# Predictions of a model fitted to DFT for real and hypothetical materials (not calculations)

ML-DFT (r2SCAN) run on amorphous Si₀.₆₉Al₀.₃₁OxNy (N/(N+O) = 0.33) (remark: a learned potential made the glass) finished: energy of formation per atom = -2.27 eV/atom
ML-DFT (r2SCAN) run on amorphous Al60As40 oxynitride with 5% N (remark: a learned potential made the glass) finished: energy of formation per atom = -2.58 eV/atom
ML-DFT (r2SCAN) run on amorphous Si48La40Ni12 oxynitride with 36% N (remark: a learned potential made the glass) finished: energy of formation per atom = -2.50 eV/atom
ML-DFT (r2SCAN) run on amorphous Si51Sc23Y18La8 oxynitride with 22% N (remark: a learned potential made the glass) finished: energy of formation per atom = -2.89 eV/atom
ML-r2SCAN+D3 run on amorphous Ge₃₇Se₃₂S₂₃Sb₈ (remark: a learned potential made the glass) finished: energy of formation per atom = -0.17 eV/atom
ML-DFT (r2SCAN) run on amorphous Al₂O₃-SiO₂-La₂O₃ (38.7 mol% SiO₂ and 4 mol% La₂O₃, balance Al₂O₃) (remark: a learned potential made the glass) finished: energy of formation per atom = -3.11 eV/atom
ML-r2SCAN+D3 run on amorphous Se₃₉Sb₂₆As₂₃Si₁₂ (remark: a learned potential made the glass) finished: energy of formation per atom = -0.12 eV/atom
ML-r2SCAN+D3 run on amorphous As₇₄S₂₃Se₃ (remark: a learned potential made the glass) finished: energy of formation per atom = 0.05 eV/atom
ML-DFT (r2SCAN) run on amorphous La₂O₃-SiO₂-Al₂O₃ (38.7 mol% SiO₂ and 5.6 mol% Al₂O₃, balance La₂O₃) (remark: a learned potential made the glass) finished: energy of formation per atom = -3.47 eV/atom
ML-DFT (r2SCAN) run on amorphous Si₀.₈₃Ti₀.₁₂Sc₀.₀₅OxNy (N/(N+O) = 0.32) (remark: a learned potential made the glass) finished: energy of formation per atom = -2.28 eV/atom
ML-DFT (r2SCAN) run on amorphous Si₀.₉₃Ti₀.₀₇OxNy (N/(N+O) = 0.16) (remark: a learned potential made the glass) finished: energy of formation per atom = -2.57 eV/atom
ML-r2SCAN+D3 run on amorphous Se₅₅S₂₇As₁₀Ge₈ (remark: a learned potential made the glass) finished: energy of formation per atom = -0.01 eV/atom
ML-DFT (r2SCAN) run on amorphous Si₀.₄₁Y₀.₃₂Al₀.₂₇OxNy (N/(N+O) = 0.15) (remark: a learned potential made the glass) finished: energy of formation per atom = -2.96 eV/atom
ML-DFT (r2SCAN) run on amorphous MgO-Al₂O₃-SiO₂ (24.2 mol% Al₂O₃ and 18.6 mol% SiO₂, balance MgO) (remark: a learned potential made the glass) finished: energy of formation per atom = -2.99 eV/atom
ML-DFT (r2SCAN) run on amorphous Si₀.₇₆La₀.₂₄OxNy (N/(N+O) = 0.18) (remark: a learned potential made the glass) finished: energy of formation per atom = -2.74 eV/atom
ML-DFT (r2SCAN) run on amorphous Al43As36La21 oxide (remark: a learned potential made the glass) finished: energy of formation per atom = -2.85 eV/atom
ML-DFT (r2SCAN) run on amorphous Si82Y18 oxynitride with 18% N (remark: a learned potential made the glass) finished: energy of formation per atom = -2.67 eV/atom
ML-r2SCAN+D3 run on amorphous Ge23Si15Te62 (remark: a learned potential made the glass) finished: energy of formation per atom = 0.05 eV/atom
ML-DFT (r2SCAN) run on amorphous Si₀.₉₁Ta₀.₀₉OxNy (N/(N+O) = 0.15) (remark: a learned potential made the glass) finished: energy of formation per atom = -2.57 eV/atom
ML-DFT (r2SCAN) run on amorphous Si₀.₆₆Ta₀.₃₄OxNy (N/(N+O) = 0.37) (remark: a learned potential made the glass) finished: energy of formation per atom = -2.12 eV/atom
ML-r2SCAN+D3 run on amorphous Se₇₄Si₂₆ (remark: a learned potential made the glass) finished: energy of formation per atom = -0.30 eV/atom
ML-r2SCAN+D3 run on amorphous Te₄₂Ge₃₀S₂₈ (remark: a learned potential made the glass) finished: energy of formation per atom = -0.07 eV/atom
ML-DFT (r2SCAN) run on amorphous Y₀.₃₆Si₀.₃₄La₀.₃OxNy (N/(N+O) = 0.39) (remark: a learned potential made the glass) finished: energy of formation per atom = -2.68 eV/atom
ML-r2SCAN+D3 run on amorphous S₇₆As₂₁Si₃ (remark: a learned potential made the glass) finished: energy of formation per atom = -0.05 eV/atom
ML-DFT (r2SCAN) run on amorphous Si₀.₆₂Mg₀.₂₁Ti₀.₁₇OxNy (N/(N+O) = 0.36) (remark: a learned potential made the glass) finished: energy of formation per atom = -2.23 eV/atom
ML-r2SCAN+D3 run on amorphous Se₄₅As₂₈Ge₁₉Si₈ (remark: a learned potential made the glass) finished: energy of formation per atom = -0.12 eV/atom
ML-DFT (r2SCAN) run on amorphous Al₂O₃-Y₂O₃-TeO₂ (31.9 mol% TeO₂ and 26.1 mol% Y₂O₃, balance Al₂O₃) (remark: a learned potential made the glass) finished: energy of formation per atom = -2.98 eV/atom
ML-DFT (r2SCAN) run on amorphous Si54Al46 oxide (remark: a learned potential made the glass) finished: energy of formation per atom = -2.99 eV/atom
ML-r2SCAN+D3 run on amorphous Se₄₁Sb₃₇As₂₂ (remark: a learned potential made the glass) finished: energy of formation per atom = -0.08 eV/atom
ML-DFT (r2SCAN) run on amorphous SiO₂-Ta₂O₅-Sc₂O₃ (26.4 mol% Ta₂O₅ and 12.5 mol% Sc₂O₃, balance SiO₂) (remark: a learned potential made the glass) finished: energy of formation per atom = -3.05 eV/atom
ML-DFT (r2SCAN) run on amorphous La₂O₃/Ta₂O₅-doped SiO₂ (11.3 mol% La₂O₃ and 7.7 mol% Ta₂O₅) (remark: a learned potential made the glass) finished: energy of formation per atom = -3.07 eV/atom
ML-DFT (r2SCAN) run on amorphous Si₀.₄Ta₀.₃₆Y₀.₂₄OxNy (N/(N+O) = 0.37) (remark: a learned potential made the glass) finished: energy of formation per atom = -2.38 eV/atom